Estimates, from a fitted model

Table. ML-estimated band gap [eV].
NaAsSO5, 5.14
Bi0.4Dy0.6PO4, 4.46
Ru0.95Co0.05P2, 0.84
YCuOS, 2.99
Cs0.3Rb0.7CaF3, 10.71
La0.0246Al0.3854In0.03Ga0.56N (P63mc), 3.96
In2SnGeSe6 (Fdd2, #43), 1.45
Mo0.5W0.5S0.62Se1.38 (P-6m2, #187), 1.69
AlTeBr7, 2.62
Na2CaS2O6, 5.86
Zn3P1.92As0.08, 1.35
Bi2Se4Sn, 0.38
Sn0.3Ge0.7Se (Pnma, #62), 1.04
Zn3Sb0.1As1.9, 0.90
Cs2BaSnS4, 3.35
Sm1.94Nd0.06O3, 4.90
GdSeF, 2.53
Eu3BW0.25Cr0.75O9, 2.18
Cu3Sb3N7, 1.20
YP4AgO12, 5.64
K2Co0.4Cd0.6S2O6, 3.47
InOPZn, 1.62
CsSnI0.5F2.5, 3.52
TlGa0.75Sb0.25S2, 2.36
Ba2TaCu3S5, 1.66
Al0.64Fe1.36O3, 2.25
CdTe0.72S0.28 (F-43m, #216), 1.49
DyTlS2, 2.01
Cd(Al15Te23)2, 2.03
SnGaFeO4 (Pnma, #62), 1.99
Sr2VGe2O7, 2.56
La2HfMgSe6, 1.32